| formula | space group | functional | interband ε2 at 0.75 eV |
|---|---|---|---|
| BiAuSc4Se2 | #10 | ML-r2SCAN meta-GGA | 28.0 |
| Y6SbS4 | Cmcm | ML-r2SCAN meta-GGA | 46.1 |
| Ga6SnY2 | #164 | ML-r2SCAN meta-GGA | 73 |
| Ir11Sn3 | #71 | ML-r2SCAN meta-GGA | 67 |
| Ca5Mg2Sn | Pbam | ML-r2SCAN meta-GGA | 44.5 |
| Ti4AlSn | C2/m | ML-r2SCAN meta-GGA | 35.9 |
| PdMg3Ca | #65 | ML-r2SCAN meta-GGA | 49.6 |
| Pt6Ni5Ga2Zn2Sr2 | #65 | ML-r2SCAN meta-GGA | 51 |
| Bi4PbPd | #14 | ML-r2SCAN+rVV10 | 75 |
| In6AuLa | #123 | ML-r2SCAN meta-GGA | 53 |
| SnCr2Hf2 | #136 | ML-r2SCAN meta-GGA | 36.3 |
| La3Y3P2Se3S | I41md | ML-r2SCAN+rVV10 | 12.1 |